Estimates, from a fitted model

Each compound, then its ML-estimated band gap [eV]
K2.8Rb0.2LaP2S8: 3.43
La<sub>2</sub>Hg<sub>3</sub>GeI<sub>8</sub>: 2.28
In<sub>0.9</sub>Ga<sub>0.1</sub>P: 1.48
Na<sub>2</sub>P<sub>4</sub>O<sub>11</sub> (No. 12): 7.45
LiZnAlO<sub>3</sub>: 5.33
Ge<sub>0.5</sub>Sn<sub>0.5</sub>S: 1.37
Cd<sub>3</sub>AsS<sub>4</sub>I: 2.47
Cd<sub>3</sub>Ga<sub>2</sub>HgSb<sub>2</sub>Te<sub>4</sub>: 0.80
Hg<sub>3</sub>H<sub>4</sub>Se<sub>2</sub>O<sub>11</sub>: 3.45
AgCd2InS4: 1.87
LaYbTe3: 0.74
Mg3Ga2N4: 3.31
LiPrTe<sub>2</sub>: 1.58
KHSe: 3.71
HfSnSe<sub>4</sub>: 0.97
TbNbS<sub>4</sub> (No. 15): 1.58